Estimated by a model fitted to DFT

tetragonal TiAl₃(001) grown on face-centered cubic Pt(111) | ML-r2SCAN+rVV10 | work of separation W_sep 5.13 J/m^2